Crystal	Symmetry	Theory	Remark	Result
junction between Sr$_{0.5}$Pb$_{0.5}$Sn$_{0.75}$Ti$_{0.25}$O$_3$ and Ca$_x$Pb$_{1-x}$ZrO$_3$ (x = 0.5) on a (001) SrTiO$_3$ substrate	-	an ML model of a dielectric-dependent hybrid+SOC	this method failed a lab check	conduction band discontinuity ΔE$_c$ (positive if higher in Ca$_{0.5}$Pb$_{0.5}$ZrO$_3$) 0.79 eV
InGeSbO$_6$	C2/m, #12	ML-r2SCAN	-	E$_f$ -1.75 eV/atom